Machine-learning estimates for known or invented materials (not calculations).

[ML-r²SCAN+rVV10] a-SiLaON (29.9 at.% Si, 6.6 at.% La, 51.5 at.% O and 12.1 at.% N) (remark: a learned potential made the glass): elastic modulus = 90 GPa
[ML-r²SCAN+rVV10] amorphous Si47Te28Ga14Nb11 oxide (remark: a learned potential made the glass): elastic modulus = 57 GPa
[ML-r²SCAN+rVV10] amorphous Ge4Se85Te11 (remark: a learned potential made the glass): elastic modulus = 12.7 GPa
[ML-r²SCAN+rVV10] a-Si-Y-O (30 at.% Y and 4 at.% O, balance Si, ρ = 2.501 g/cm³) (remark: a learned potential made the glass): elastic modulus = 101 GPa
[ML-r²SCAN+rVV10] amorphous Si73Mg23B2Zr2 oxide (remark: a learned potential made the glass): elastic modulus = 74 GPa
[ML-r²SCAN+rVV10] a-Se-Te-Sb-Ge (17 at.% Te, 12 at.% Sb and 2 at.% Ge, balance Se) (remark: a learned potential made the glass): elastic modulus = 15.9 GPa
[ML-r²SCAN+rVV10] a-S-Ge-Se (15 at.% Ge and 11 at.% Se, balance S) (remark: a learned potential made the glass): elastic modulus = 10.8 GPa
[ML-r²SCAN+rVV10] SnWGaOx glass (Sn:W:Ga = 68:17:15) (remark: a learned potential made the glass): elastic modulus = 108 GPa
[ML-r²SCAN+rVV10] a-Sb-As-Si (23 at.% As and 22 at.% Si, balance Sb) (remark: a learned potential made the glass): elastic modulus = 36.5 GPa
[ML-r²SCAN+rVV10] amorphous aluminum tantalum oxide (Al0.87Ta0.13O1.63) (remark: a learned potential made the glass): elastic modulus = 154 GPa
[ML-r²SCAN+rVV10] amorphous germanium tin aluminum oxide (Ge0.38Sn0.31Al0.31O1.845) (remark: a learned potential made the glass): elastic modulus = 109 GPa
[ML-r²SCAN+rVV10] amorphous Si51N30B19 at 2.253 g/cm³ (remark: a learned potential made the glass): elastic modulus = 132 GPa
[ML-r²SCAN+rVV10] a-Se-Te-Ge (35 at.% Te and 20 at.% Ge, balance Se) (remark: a learned potential made the glass): elastic modulus = 16.1 GPa
[ML-r²SCAN+rVV10] a-Se-S-Ba-Te (23 at.% S, 12 at.% Ba and 8 at.% Te, balance Se) (remark: a learned potential made the glass): elastic modulus = 15.7 GPa
[ML-DFT (r2SCAN)] amorphous W74P22Ga4 (remark: a learned potential made the glass; the modulus is about 15% above a fully relaxed glass's): elastic modulus = 218 GPa
[ML-r²SCAN+rVV10] amorphous Cu91Ta9 oxide (remark: a learned potential made the glass): elastic modulus = 77 GPa